Estimates from a network trained on simulations for known or invented materials (not calculations).

crystal & symmetry & case & theory & remark & transition level above valence band (0/-1) [eV] \\
\hline
HgZnO2 & P3m1 & Zn vacancy & ML-HSE & further charges may be stable & 0.62 \\
Mg3Si2SeS6 & Cc & magnesium vacancy (V_Mg) & ML-HSE & further charges may be stable & 1.25 \\
BaZn2Si2O7 & Cmcm & substitutional nitrogen impurity at the oxygen site (N_O) & ML-DD-RSH-CAM & further charges may be stable & 4.26 \\
triboron silicide & Imma & substitutional indium impurity at the silicon site (In_Si) & ML-HSE & further charges may be stable & 1.34 \\
GaSc3N4 & P-43m & N vacancy & ML-DD-RSH-CAM & further charges may be stable & 3.54 \\
BaK2MgV2O8 & P-3 & K vacancy & ML-r²SCAN with HSE06 band edges & further charges may be stable & 1.19 \\
BaMo3O10 & P21/c & Nb on Mo's site & ML-HSE & further charges may be stable & 1.42 \\
K2Au2SnS4 & P-1 & substitutional antimony impurity at the tin site (Sb_Sn) & ML-r²SCAN+rVV10 with HSE06 band edges & further charges may be stable & 1.76 \\
dysprosium oxide fluoride & P-1 & fluorine interstitial (F_i) & ML-HSE & further charges may be stable; 4f levels left out & 1.05 \\
Be5Te3Se2 & I-4m2 & Mn on Be's site & ML-r²SCAN with HSE06 band edges & further charges may be stable & 2.47 \\
Sr6CaZr(BO3)6 & R-3 & substitutional lithium impurity at the strontium site (Li_Sr) & ML-r²SCAN with HSE06 band edges & further charges may be stable & 1.67 \\
Sr7Zr(BO3)6 & R-3 & substitutional cobalt impurity at the zirconium site (Co_Zr) & ML-HSE & further charges may be stable & 0.98 \\
Ga4C3 & R-3m & substitutional manganese impurity at the gallium site (Mn_Ga) & ML-DD-RSH-CAM & further charges may be stable & 0.77 \\
MgSeO3 & Pnma & F on O's site & ML-DD-RSH-CAM & further charges may be stable & 4.65 \\
zinc monosulfide & F-43m & substitutional lithium impurity at the zinc site (Li_Zn) & ML-HSE & further charges may be stable & 0.18 \\
palladium(II) selenate & C2/c & substitutional nitrogen impurity at the oxygen site (N_O) & ML-r²SCAN with HSE06 band edges & further charges may be stable & 2.41 \\